# Predictions of a model fitted to DFT for materials that may not exist (not simulated directly)

Calculations on CaAg (111)/BaSrTi2O6 (100) [perovskite (110)] with ML-r2SCAN+rVV10 yield a shortest interatomic distance across the interface of 2.24 angstrom. With ML-r2SCAN+rVV10, we obtain for Xe (110)/GdNbO4 (010) a shortest interatomic distance across the interface of 3.42 angstrom. Calculations on NiB (010)/ScPdSb (110) with ML-r2SCAN+rVV10 yield a shortest interatomic distance across the interface of 2.31 angstrom. Calculations on Pt (110)/InF3 (0001) with ML-r2SCAN+rVV10 yield a shortest interatomic distance across the interface of 2.11 angstrom. Calculations on Fm-3m YN(100) on I4/mmm CaO2(001) with ML-r2SCAN+rVV10 yield a shortest interatomic distance across the interface of 2.23 angstrom. Calculations on LaPt2 (110)/Zn (0001) with ML-r2SCAN+rVV10 yield a shortest interatomic distance across the interface of 2.51 angstrom. Calculations on Al (100)/SnO2 (110) with ML-r2SCAN+rVV10 yield a shortest interatomic distance across the interface of 1.80 angstrom. Calculations on Bi2S3 (100)/BaSiF6 (11-20) with ML-r2SCAN+rVV10 yield a shortest interatomic distance across the interface of 2.87 angstrom. With ML-r2SCAN+rVV10, we obtain for Cu (100)/InSb (110) a shortest interatomic distance across the interface of 2.55 angstrom. Calculations on Ti3Se4 (10-10)/NiSi (111) with ML-r2SCAN+rVV10 yield a shortest interatomic distance across the interface of 2.38 angstrom. Calculations on BaS (100)/BaNiF6 (10-10) with ML-r2SCAN+rVV10 yield a shortest interatomic distance across the interface of 2.55 angstrom. With ML-r2SCAN+rVV10, we obtain for TiIr3 (111)/body-centered cubic W (110) a shortest interatomic distance across the interface of 2.62 angstrom. Calculations on BaH2 (100)/MgTe (10-10) with ML-r2SCAN+rVV10 yield a shortest interatomic distance across the interface of 1.80 angstrom. With ML-r2SCAN+rVV10, we obtain for Ba2MgWO6 (100)/AlN (11-20), lattice match 4 a shortest interatomic distance across the interface of 1.89 angstrom. Calculations on HgF2 (110)/CaCrO4 (101) with ML-r2SCAN+rVV10 yield a shortest interatomic distance across the interface of 2.17 angstrom. With ML-r2SCAN+rVV10, we obtain for LaCuOSe (100)/SrGa4O7 (100) a shortest interatomic distance across the interface of 1.98 angstrom. Calculations on R-3c Ti2O3(0001) on Pnma GdAlO3(001) with ML-r2SCAN+rVV10 yield a shortest interatomic distance across the interface of 1.89 angstrom. With ML-r2SCAN+rVV10, we obtain for Ccce AuSn4(010) on P-3m1 CaMg2Sb2(10-11) a shortest interatomic distance across the interface of 2.79 angstrom. With ML-r2SCAN+rVV10, we obtain for P63/mmc MgMoN2(0001) on Fm-3m HfO2(111) a shortest interatomic distance across the interface of 1.97 angstrom. With ML-r2SCAN+rVV10, we obtain for NaCl (100)/Cs2SnCl6 (110), lattice match 2 a shortest interatomic distance across the interface of 3.02 angstrom. With ML-r2SCAN+rVV10, we obtain for Sr2NI (0001)/MgMoN2 (10-10) a shortest interatomic distance across the interface of 3.01 angstrom. Calculations on P21 HfZrO4(001) [ferroelectric hafnia (100)] on Cmc21 SrBi2Ta2O9(100) with ML-r2SCAN+rVV10 yield a shortest interatomic distance across the interface of 2.11 angstrom. With ML-r2SCAN+rVV10, we obtain for Ta2AlC (0001)/NaI (100) a shortest interatomic distance across the interface of 3.00 angstrom. Calculations on Cmce LaOS(201) on P4/nmm SnS(001) with ML-r2SCAN+rVV10 yield a shortest interatomic distance across the interface of 2.35 angstrom.